Crystal, Space group, Theory, Unscreened plasma frequency ωp from the r²SCAN functional [eV]
Li₈Ca₄Al₂GaPt, No. 156, ML-DFT (r2SCAN), 3.35